Please note that all values here are machine-learned estimates of the indicated method's results, not actual calculations or measurements. Some random noise has been added.

As for the W(110)/molybdenum disilicide-type MoSi2(101) boundary decorated with 4.3 atoms/nm² of F (remark: this method has passed no lab check, and failed one on pairs that react), the work of separation (relaxed separated slabs minus the joined interface, per unit area, with the impurity on its preferred side) with surrogate r2SCAN+rVV10 comes out at 2.3 J/m².
Here the pair dissociation energy (energy needed to split the neutral pair into isolated neutral defects) for the nearest-neighbour configuration of a single Cr interstitial and interstitial Zn in Ge is given by surrogate HSE06 as 1.3 eV.
We report the surrogate HSE06 association energy (energy released on pairing, with all species neutral) for a pair of adjacent defects in BN (P63/mmc) comprising the S-on-N substitution and Co substituting for B as about 3.50 eV.
If you need the segregation energy (dopant energy at the best interface site minus that inside the semiconductor) for a single Hf interstitial at the plane of contact between NiSi2 and Si(110) (remark: an idealized interface), surrogate r2SCAN gives about -2.6 eV.
The predicted bulk-to-interface transfer energy (dopant energy at the best interface site minus that in the semiconductor) for interstitial W at the interface that Si(110) forms with VN (rock salt) (remark: an idealized interface), using surrogate r2SCAN, is about -1.02 eV.
The entry for a vacancy decorated with one In and two Mg on adjacent substitutional sites in Ge records the surrogate HSE06 full dissociation energy (cost of separating the cluster into a vacancy and individual dopants, all neutral) as 3.4 eV.
When the complex formed when the Na interstitial joins the Te4V complex in Ge (remark: all defects neutral) is treated with surrogate HSE06, the incremental interstitial binding energy is about 0.59 eV.
Evaluating the interfacial dopant segregation energy for one Ru atom in an interstitial position at the interface that Si(111) forms with TiAl (remark: an idealized interface) with surrogate r2SCAN gives -2.5 eV.
The interstitial trapping energy that surrogate HSE06 assigns to a vacancy with four Al on neighbouring lattice sites in germanium after capturing an interstitial Fe atom (remark: all defects neutral) is 2.1 eV.
The surrogate r2SCAN data give the solute segregation energy (energy with the dopant at its preferred interface site less that with it in the semiconductor) for an interface between BeAu (relaxed from COD 1510595) and Si(001) containing one vanadium atom in an interstitial position (remark: an idealized interface) as -1.7 eV.
Evaluating the interstitial trapping energy for the complex formed when interstitial N joins a vacancy with one Al on neighbouring lattice sites in silicon (remark: all defects neutral) with surrogate HSE06 gives 3.9 eV.
Q: What is the surrogate r2SCAN relaxed work of separation (impurity left on the energetically preferred surface) for Pd(001)/PbF2(111) (fluorite structure) with 13.3 S atoms per square nanometre between film and substrate (remark: not checked against measurements)? A: 0.06 J/m2.
The surrogate HSE06 value of the interstitial detachment energy (cost of moving the added interstitial far from the cluster, all species neutral) for a single Fe interstitial attached to a complex of one vacancy and two Ge on adjoining lattice sites in Si is 4.0 eV.
Within the surrogate HSE06 approximation, the association energy (energy released on pairing, with all species neutral) for a defect pair in α-quartz SiO2 with an interstitial Hf atom next to Se at a site normally held by O takes the value about 0.01 eV.
Surrogate r2SCAN+rVV10 puts the work of adhesion (energy per area to part the interface into relaxed surfaces, leaving the impurity where the energy is lower) for the interface between Al3Sc(111) and rhombohedral oxyfluoride-type YOF(0001) containing 3.5 atoms of C per square nanometre (remark: this method failed a lab check: a work of adhesion's change between two substrates) at about 0.70 J/m².
For the Yb3Ge5/Ge(001) heterointerface hosting Si on the Ge sublattice (remark: an idealized interface), the surrogate r2SCAN segregation energy (best interface site versus semiconductor bulk, negative values favour pile-up) is 0.34 eV.
